Estimates, from a fitted model

Columns: ML-estimated highest phonon frequency [cm⁻¹]; ML-estimated Debye characteristic temperature [K]; ML-estimated melting point [kelvin]
Mn3As2H24C6N12 3203, 326, 547
CaAlAsS5 477, 300, 1006
BiOCl0.26Br0.74 506, 176, 904
AgRb2InF6 (Fm-3m, #225) 500, 239, 1046
MnAsSe3 292, 195, 912
CoH6SO7 3475, 433, 610
YbTm4Cr3SiO14 833, 496, 2284
GeMnS3 426, 262, 1114
SrGd2NiO5 746, 366, 2241
Ni2YNbO6 (R3) 771, 511, 2073
ZrCoN 522, 545, 2132
CeNCl 608, 312, 1612
NaRhIr2 263, 291, 1675
CeClO4 961, 278, 864
Cd3PtS3Cl 366, 200, 1201
PrB2BrO4 1430, 371, 1394
Cs2SeSO6 1155, 191, 773
MgGa2O3F2 (P4/nmm, #129) 787, 551, 1723
Ti6C5O 691, 867, 3091
CaIrF6 643, 208, 809
K2SrMn3Se8 267, 180, 1032
Zr(TeO4)2 906, 489, 1508
NaCr2SeF11 720, 311, 749
CsCuZn6 219, 240, 828
MgSc2PbO6 646, 491, 1995
Ga0.88Ag0.12Se (Fm-3m, #225) 280, 221, 1112
NaKPdC2 1828, 253, 1079
AgSeN2 1432, 154, 473
Ca3Fe2Co3O12 694, 538, 1592
GdCoO3 669, 463, 2041
Ca2FeH6 1781, 585, 1354
BiSb5O12 809, 375, 1450